Machine-learning estimates, not calculations

| formula | symmetry | system | functional | remark | result |
|---|---|---|---|---|---|
| zincblende ZnS | - | complex formed by Mg on the Zn site and Cd on the Zn site | ML-predicted HSE06 | shallow levels aren't counted | (+/0) charge transition level above the VBM 0.12 eV |
| rhombohedral LaAlO3 | R-3c, rhombohedral | complex formed by a Li interstitial and a Li interstitial | ML-predicted HSE06 | - | pair binding energy (neutral pair from neutral constituents, energy cost of separating the pair) 0.02 eV |
| bixbyite Sc2O3 | - | complex formed by a Cu interstitial and Mo on the Sc site | ML-predicted HSE06 | shallow levels aren't counted | (2+/+) charge transition level above the VBM 3.92 eV |
| Si | - | complex formed by Cl on a lattice site and Al on a lattice site | ML-estimated HSE06 | - | pair binding energy (neutral pair from neutral constituents, energy cost of separating the pair) 2.47 eV |
| HfZrO4 | Pc, monoclinic | complex formed by a Zr-site vacancy and Sr on the Hf site, alloy in an ordered configuration | ML-estimated HSE06 | shallow levels aren't counted | (2-/4-) charge transition level below the CBM 3.51 eV |
| low quartz (SiO2) | - | complex formed by Na on the Si site and B on the Si site | ML-predicted HSE06 | shallow levels aren't counted | (3-/4-) charge transition level above the VBM 5.38 eV |
| rutile TiO2 | P42/mnm | Br on O's site next to Si on Ti's site | ML-HSE06 | shallow levels aren't counted | (4+/3+) charge transition level above the VBM 0.27 eV |
| 4H-SiC | - | complex formed by O on the Si site and La on the Si site | surrogate HSE06 | - | pair binding energy ((La_Si-O_Si)′′ from La_Si′ + O_Si′, energy cost of separating the pair) 1.46 eV |
| GaN | - | V_Ga-mediated Zr_Ga diffusion, q = -2 | estimated r2SCAN | - | migration barrier 2.43 eV |
| La2O3 | P-3m1 | Cu migration by the interstitial mechanism, hexagonal, charge 0 | surrogate HSE06 | - | migration barrier 0.41 eV |
| HfO2 | Pca21, orthorhombic | complex formed by a K interstitial and Sc on the Hf site | estimated HSE06 | shallow levels aren't counted | (0/2-) charge transition level below the CBM 0.25 eV |
| C | Fd-3m | As on C's site next to Sc on C's site | surrogate HSE06 | - | pair binding energy (Fermi level at the conduction band minimum, energy cost of separating the pair) 0.19 eV |